Surrogate-model predictions

monoclinic HfO2 [P21/c], Ba on Hf's site next to interstitial Cr / estimated DFT-HSE06 (remark: shallow levels aren't counted) / transition level above valence band (-1/-2) 4.27 eV
3C-SiC [#216], Sn_C–Ge_Si / estimated DFT-HSE06 (remark: shallow levels aren't counted) / transition level above valence band (+1/0) 0.74 eV
InGaZnO₄ [#10], Sr_Ga–B_In, ordered alloy phase / ML-estimated DFT-HSE06 (remark: shallow levels aren't counted) / transition level above valence band (+1/0) 0.59 eV
GaSb, Niᵢ–S_Sb / ML-estimated DFT-HSE06 (remark: shallow levels aren't counted) / transition level above valence band (+1/-1) 0.67 eV
bixbyite In₂O₃ [#206], Zn_In–Y_In / surrogate DFT-HSE06 (remark: shallow levels aren't counted) / transition level above valence band (0/-1) 0.89 eV
GaAs, Na_Ga–Na_Ga / surrogate DFT-HSE06 (remark: shallow levels aren't counted) / transition level above valence band (-2/-3) 0.75 eV
AlN, V_Al–P_Al / ML-predicted DFT-HSE06 (remark: shallow levels aren't counted) / transition level above valence band (+2/+1) 0.75 eV
zinc-blende CdTe [F-43m], interstitial Be next to interstitial H / estimated DFT-HSE06 (remark: shallow levels aren't counted) / transition level above valence band (+3/+1) 0.31 eV
ordered Hf₀.₅Zr₀.₅O₂ [#7], Hf_Zr–Al_Zr, ordered alloy phase / surrogate DFT-HSE06 (remark: shallow levels aren't counted) / transition level above valence band (-1/-2) 5.46 eV
alpha-quartz GeO₂, Sb_Ge–P_Ge / ML-DFT-HSE06 (remark: shallow levels aren't counted) / transition level above valence band (0/-1) 5.47 eV
cubic diamond (C), V_C–Te_C / surrogate DFT-HSE06 (remark: shallow levels aren't counted) / transition level above valence band (-1/-2) 4.71 eV
anatase TiO2 [I41/amd], F on O's site next to interstitial Mn / surrogate DFT-HSE06 (remark: shallow levels aren't counted) / transition level above valence band (+5/+4) 1.6 eV
zircon (ZrSiO₄), Y_Si–P_Zr / surrogate DFT-HSE06 (remark: shallow levels aren't counted) / transition level above valence band (0/-2) 4.96 eV
MgO, Nb_Mg–Ga_Mg / ML-estimated DFT-HSE06 (remark: shallow levels aren't counted) / transition level above valence band (+2/+1) 4.94 eV
monoclinic ZrO2 [P21/c], Mg on Zr's site next to interstitial C / ML-DFT-HSE06 (remark: shallow levels aren't counted) / transition level above valence band (-2/-4) 4.23 eV
CaF2 [Fm-3m], Zr on Ca's site next to interstitial Mn / ML-estimated DFT-HSE06 (remark: shallow levels aren't counted) / transition level above valence band (+5/+4) 2 eV
tetragonal rutile SnO₂, rhenium-on-tin substitution adjacent to a tellurium-on-oxygen substitution / ML-predicted DFT-HSE06 (remark: shallow levels aren't counted) / transition level above valence band (+3/+2) 1.74 eV
corundum (Al₂O₃), Sn_Al–F_O / surrogate DFT-HSE06 (remark: shallow levels aren't counted) / transition level above valence band (-2/-4) 8.02 eV
wurtzite GaN [P63mc], Te on N's site next to a vacancy of Ga / ML-estimated DFT-HSE06 (remark: shallow levels aren't counted) / transition level above valence band (+1/0) 1.35 eV
cubic Sc₂O₃, Crᵢ–P_Sc / surrogate DFT-HSE06 (remark: shallow levels aren't counted) / transition level above valence band (+5/+4) 1.36 eV
β-Ga₂O₃, Gaᵢ–F_O / ML-predicted DFT-HSE06 (remark: shallow levels aren't counted) / transition level above valence band (+4/+2) 3.04 eV
zinc-blende AlAs [F-43m], Br on As's site next to interstitial Na / ML-DFT-HSE06 (remark: shallow levels aren't counted) / transition level above valence band (+1/-1) 2.02 eV
beta-Si₃N₄, S_N–C_Si / surrogate DFT-HSE06 (remark: shallow levels aren't counted) / transition level above valence band (+1/0) 3.13 eV
Si2N2O [Cmc21], Hf on Si's site next to interstitial Li / estimated DFT-HSE06 (remark: shallow levels aren't counted) / transition level above valence band (+1/-1) 4.64 eV